Estimates only: a machine-learned model predicted what each named method would give, and no value below is a calculation or measurement. Some random noise has been added.

The ML-predicted HSE data give the binding energy of the complex (neutral defects, energy cost of separating the pair) for Ba on Ga's site next to interstitial Zn in zinc-blende GaP (F-43m) as 2.8 eV.
For an interstitial O atom at an interface site in the Sr/Si(110) stack (remark: an idealized interface), the ML-predicted r²SCAN segregation energy per atom (most stable interface position minus a position inside the semiconductor) is -2.7 eV.
In this work, the Eb (neutral defects, > 0 is attractive) for a bismuth–copper defect pair (Bi_La–Cu_i) in hexagonal lanthana at the ML-predicted HSE level is 1.1 eV.
What does ML-predicted HSE give for the complex binding energy (positive = bound) for neutral defects of Cd substituting for Si next to Mn in an interstitial position in zinc-blende SiGe (compositionally ordered alloy)? 1.65 eV.
The short answer is that the ML-predicted r²SCAN best-site segregation energy (interface minus semiconductor interior) for a single Bi atom replacing Ge placed at the Sr (fcc)-on-Ge(111) interface (remark: an idealized interface) is -1.3 eV.
The ML-predicted HSE prediction for the binding energy (positive if they attract) (between neutral defects) of a pair made of germanium-site arsenic and tantalum in an interstitial position in zinc-blende Si0.5Ge0.5 (F-43m, ordered arrangement of the alloy atoms) is about 0.5 eV.
With ML-predicted HSE, the binding energy (positive if they attract) (between neutral defects) for the complex formed by a cobalt interstitial defect and a zirconium interstitial defect in tetragonal SnO is about 0.84 eV.
If ML-predicted r²SCAN is used for the Ag_i defect at the junction of Yb3Si5 and Ge(001) (remark: an idealized interface), the resulting dopant segregation energy is -1.57 eV.
ML-predicted r²SCAN interface segregation energy (referenced to the dopant inside the semiconductor, negative if the best interface site attracts it) for the Ga-on-Si substitution at an interface site in the Re (hcp)/SiGe(001) stack (remark: an idealized interface): about -0.4 eV.
If ML-predicted r²SCAN is used for one Ta atom in an interstitial position at an interface site in the Sc5Pb3 (relaxed from COD 2310215)/Ge(001) stack (remark: an idealized interface), the resulting segregation energy (dopant energy at the best interface site minus that inside the semiconductor) is -2.26 eV.
